# Estimates from a network trained on simulations for known or invented materials (not first-principles results)

We ran ML-RPBE on the (331) surface of TiMnFeBe (space group F-43m) and found that its E$_{ads}$ of CO (RPBE) is -2.12 eV.
When the (111) MnNi$_4$Re$_3$ surface (space group #123) is calculated with ML-DFT (r2SCAN), the electron work function is 4.88 eV.
When the (010) Lu$_2$Ge$_2$O$_7$ surface (space group #12) is calculated with ML-DFT (r2SCAN), the ionization potential (IP) is 6.19 eV.
When Rb$_2$ZrSi$_3$O$_9$ (space group #176) is calculated with ML-hybrid DFT (HSE06), the high-frequency relative permittivity is 2.63.
We ran ML-r²SCAN with HSE06 band edges on Yb3Ge5 on Cd2SeTe(001) (remark: this method failed a lab check) and found that its Schottky barrier to the conduction band is -0.38 eV.
When the a-SiO$_2$/a-HfO$_2$ heterostructure with a ternary oxide interlayer of 75 cation% Ce and 25 cation% Zr is calculated with ML-DFT (r2SCAN) (remark: a learned potential made the glass; this method failed a lab check; the HfO2 is largely crystalline), the threshold voltage shift ΔV$_{th}$ is -0.440 V.
When LiAsCl6 (space group R-3) is calculated with ML-DFT (r2SCAN), the high-frequency relative permittivity is 3.66.
When Na(110) on top of Sn-terminated SrSnO$_3$(010) (orthorhombic perovskite structure) is calculated with ML-r²SCAN+rVV10 (remark: this method failed a lab check), the ideal work of separation is 1.76 J/m2.
When BiO$_2$F (space group #9) is calculated with ML-DFT (r2SCAN), the modulus of rigidity is 30.6 GPa.
When GdRhI$_4$BrCl (space group #1) is calculated with ML-r²SCAN+rVV10, the effective hole mass is 1.75 m_e.
We ran ML-r²SCAN+rVV10 on amorphous Al40Ta32Ba28 oxide (remark: a learned potential made the glass) and found that its density is 5.56 g cm⁻³.
We ran ML-r²SCAN on a learned potential's paths on O migration by the vacancy mechanism in Y15MnO16(O2)8 (space group Cm) (charge: -2, path: the easiest) and found that its diffusion barrier is 1.07 eV.